Estimates for ideal, clean interfaces

According to ML-predicted r2SCAN+rVV10, Pm-3m NbRh3(111)/C2/m TaTe2(20-1) has an ideal work of separation of 1.8 J/m².
According to ML-predicted r2SCAN+rVV10, Pm-3m HoHg(110)/P4/nmm SnO(001) (remark: this method failed a lab check: work of separation) has an ideal work of separation of 1.2 J/m².
At the ML-predicted r2SCAN+rVV10 level, P63/mcm Sc5Ge3(10-10) on Fm-3m Ag(100) shows an ideal work of separation of 2.3 J/m².
At the ML-predicted r2SCAN+rVV10 level, R-3c LaAlO3(10-14)/F-43m TaRuSb(110) shows an ideal work of separation of 1.4 J/m².
According to ML-predicted r2SCAN+rVV10, P63/mmc La(0001)/Pm-3n Mo3Si(110) has an ideal work of separation of 3.3 J/m².
According to ML-predicted r2SCAN+rVV10, P-3m1 NiTe2(0001)/P63/mmc NiAs(10-11) has an ideal work of separation of 1.3 J/m².
According to ML-predicted r2SCAN+rVV10, Fm-3m NiSi2(110)/Pm-3m K3OI(110) (remark: this method failed a lab check: work of separation) has an ideal work of separation of 0.5 J/m².
According to ML-predicted r2SCAN+rVV10, Fm-3m Cu(111)/Pm-3m SrMg(110) has an ideal work of separation of 2.1 J/m².
According to ML-predicted r2SCAN+rVV10, Pnma PtSi(011)/P-421c Pd4S(100) has an ideal work of separation of 3.7 J/m².
According to ML-predicted r2SCAN+rVV10, P4/mmm MnIr(112)/I4/mmm Gd2BiO2(001) has an ideal work of separation of 3.1 J/m².
According to ML-predicted r2SCAN+rVV10, I-43d Th3P4(110)/R-3m KDyS2(10-14) has an ideal work of separation of 0.8 J/m².
According to ML-predicted r2SCAN+rVV10, Pnma Ir2Si(010)/Pbca HfO2(010) (remark: this method failed a lab check: work of separation) has an ideal work of separation of 1.9 J/m².
At the ML-predicted r2SCAN+rVV10 level, R-3m Bi(0001)/P42/mnm IrO2(100) shows an ideal work of separation of 0.9 J/m².
At the ML-predicted r2SCAN+rVV10 level, P-3m1 PdTe2(0001)/P-3m1 MgAl2C2(0001) (remark: this method failed a lab check: work of separation) shows an ideal work of separation of 0.8 J/m².
According to ML-predicted r2SCAN+rVV10, Ca(001) in contact with polar orthorhombic hafnia-structured ZrO2(100) (remark: this method failed a lab check: a work of adhesion's change between two substrates) has an ideal work of separation of 1.5 J/m².
According to ML-predicted r2SCAN+rVV10, P-3m1 SnSe2(0001)/P4mm BaTiO3(100) has an ideal work of separation of 0.5 J/m².
At the ML-predicted r2SCAN+rVV10 level, P63/mmc InGaO3(10-10)/Cmcm Ta3N5(001) shows an ideal work of separation of 1.3 J/m².
At the ML-predicted r2SCAN+rVV10 level, Fd-3m SrPd2(100) on P63/mmc Ti2AlC(0001) shows an ideal work of separation of 3.3 J/m².
According to ML-predicted r2SCAN+rVV10, P42/mnm CoGa3(111)/Pm-3m PdCu3(111) has an ideal work of separation of 2.7 J/m².
According to ML-predicted r2SCAN+rVV10, R-3m As(0001)/I4/mcm Pt3Ge(101) has an ideal work of separation of 1.5 J/m².
At the ML-predicted r2SCAN+rVV10 level, I4/mmm Gd2BiO2(101)/P21/m In6S7(001) (remark: this method failed a lab check: work of separation) shows an ideal work of separation of 1 J/m².
At the ML-predicted r2SCAN+rVV10 level, Pm-3m VRh3(111)/P63/mmc Mo2GaC(0001) shows an ideal work of separation of 5.5 J/m².
At the ML-predicted r2SCAN+rVV10 level, Pm-3m NiAl(110)/R-3c IrF3(10-14) (remark: this method failed a lab check: work of separation) shows an ideal work of separation of 3.1 J/m².
According to ML-predicted r2SCAN+rVV10, P4/mbm Nb3Si2(100)/Pm-3m Ca3SnO(110) (remark: this method failed a lab check: work of separation) has an ideal work of separation of 1.9 J/m².